Q: What does ML-r2SCAN with HSE06 band edges give for Mg on Al's site in AlTaO4 (space group C2/m) (remark: further charges may be stable)?
A: The transition level above valence band (0/-1) is 1.2 eV.

Q: What does ML-r2SCAN meta-GGA give for Be2GaGeSiN5 (space group #20)?
A: The electronic permittivity by r2SCAN is 4.8.

Task: estimate the ML-r2SCAN+rVV10 result for MgCO2 (space group R-3m) (remark: without LO-TO splitting).
Answer: highest zone-center phonon frequency 1530 cm⁻¹

Q: What does ML-r2SCAN+rVV10 with HSE06 band edges give for Co on S's site in HgCd2Se2S (space group Cmc21) (in the growth that favours it most) (remark: further charges may be stable)?
A: The formation energy with Fermi level in mid gap is 1.7 eV.

Task: estimate the ML-r2SCAN+rVV10 result for amorphous 26.9Ta2O5·46.2HfO2·19.2Al2O3·7.7Sc2O3 (remark: a learned potential made the glass).
Answer: formation energy -3.4 eV/atom

Q: What does ML-HSE06 hybrid DFT give for phosphorus-site carbon in α-CdP2 (remark: further charges may be stable)?
A: The transition level above valence band (0/-1) is 0.5 eV.

Q: What does ML-HSE06 hybrid DFT give for LaBiS3O12 (space group #15)?
A: The predicted band gap is 6.2 eV.

Q: What does ML-r2SCAN meta-GGA give for Ti3Mn6V6Cu3Ru2 (space group Fmm2)?
A: The shear modulus is 75 GPa.

Q: What does ML-r2SCAN+rVV10 give for (HBr)(Br2) (space group #2)?
A: The predicted band gap is 2.1 eV.

Task: estimate the ML-r2SCAN+rVV10 with HSE06 band edges result for monoclinic ScAl3N4 (010) [wurtzite (11-20)] deposited on orthorhombic SrBi2Ta2O9 (100).
Answer: valence offset (film less substrate) 0.6 eV

Q: What does ML-HSE06 hybrid DFT give for Ba11H14N4O5 (space group P-1)?
A: The predicted band gap is 3.3 eV.

Q: What does ML-r2SCAN+rVV10 with HSE06 band edges give for orthorhombic GdAlO3 (100) deposited on cubic SrTiO3 (100), fit 2 (remark: 4f levels left out)?
A: The valence offset (film less substrate) is -0.6 eV.